Estimates, from a fitted model

For each compound: ML-estimated Debye characteristic temperature [K]; ML-estimated total thermal conductivity [W/mK]; ML-estimated microhardness [GPa]; ML-estimated enthalpy of formation ΔH_f [eV atom⁻¹]
Pm-3m Sn0.95Sb0.05Pt3: 243 5.1 2.73 -0.49
P63/m Co3YP2: 494 5.8 10.3 -0.87
ZrTiNbMgV: 288 14 3.40 -0.03
F-43m SPdBi: 193 7.4 2.78 -0.39
Ni3Ga2Hf: 337 11 6.3 -0.52
As2PdSe5: 169 2.9 0.95 -0.20
Ti3Al0.64Ga0.36: 468 7.0 6.7 -0.29
FeAs2S4: 255 2.1 1.49 -0.31